These calculated values have been blurred a little, so none is exact

## c-Si, interstitial carbon (Cᵢ)
approximate HSE06 results
transition level above valence band (+1/0): 0.59 eV

## alpha-Al₂O₃, titanium–zinc complex (Ti_Al–Zn_Al)
approximate HSE06 results
transition level above valence band (0/-1): 4.67 eV

## m-HfO₂, carbon–tungsten complex (C_O–W_Hf)
approximate HSE06 results
remark: the host may rearrange around C_O–W_Hf(+8); C_O–W_Hf(+8) may not be converged; the host may rearrange around C_O–W_Hf(+7); C_O–W_Hf(+7) may not be converged; C_O–W_Hf can rearrange into a lower defect
transition level above valence band (+8/+7): 1.71 eV

## wurtzite AlN [P6₃mc, #186], silicon–vacancy complex (Si_Al–V_Al)
approximate HSE06 results
transition level above valence band (-1/-2): 3.01 eV